A fitted model's guesses for known or invented materials (not simulated directly):

According to ML-r²SCAN+rVV10, cadmium yttrium manganese selenide (CdYMnSe₄) (P1̄) has a hole effective mass mh* of 0.99 mₑ.
According to ML-r2SCAN meta-GGA, the interface between Zr₃Cd and a-HfO₂ (remark: a learned potential made the glass; this method failed a lab check) has an effective work function of 3.50 eV.
According to ML-r²SCAN with HSE06 band edges, a N-on-S substitution (N(S)) in copper zinc gallium sulfide (CuZn₂GaS₄) (I4̄2m) (remark: further charges may be stable) has a charge-state transition level (0/-) referenced to the VBM of 0.72 eV.
According to ML-r2SCAN meta-GGA, C₂LiSi (P2₁/c) has an estimated band gap of 1.96 eV.
At the ML-r2SCAN meta-GGA level, melt-quenched amorphous Zr₀.₉₄Mg₀.₀₆O₀.₅₁N₀.₉₅ (remark: a learned potential made the glass) shows an εs of 29.7.
At the ML-r2SCAN meta-GGA level, AsBi₃Ni₁₈S₁₆ (I4/mmm) shows an enthalpy of formation of -0.40 eV/atom.
According to ML-r²SCAN+rVV10, amorphous Se35S65 (remark: a learned potential made the glass) has a formation energy E_f of 0.08 eV/atom.
At the ML-HSE06 with spin–orbit coupling level, AlAs0.25Sb0.75/InAs0.0625P0.9375 on AlAs0.5P0.5(001) (remark: this method failed a lab check) shows a band offset CBM(InAs₀.₀₆₂₅P₀.₉₃₇₅) − CBM(AlAs₀.₂₅Sb₀.₇₅) of 0.00 eV.